Machine-learning estimates, not calculations

PrOCl(001) (P4/nmm) on a PdSe2(001) (Pbca) substrate / ML-estimated r2SCAN+rVV10 / work of separation per unit area: 0.4 J m⁻²
Er(10-10) (P6_3/mmc) on a Dy2O3(110) (Ia-3) substrate / ML-estimated r2SCAN+rVV10 (remark: this method failed a lab check: work of separation) / work of separation per unit area: 2.4 J m⁻²
Ag(111) on top of ilmenite-type MgTiO3(10−14) / ML-estimated r2SCAN+rVV10 (remark: this method failed a lab check: a work of adhesion's change between two substrates) / interface separation energy: 0.7 J m⁻²
TaTe2(20-1) (C2/m) on an In(101) (I4/mmm) substrate / ML-estimated r2SCAN+rVV10 / work of separation per unit area: 0.6 J m⁻²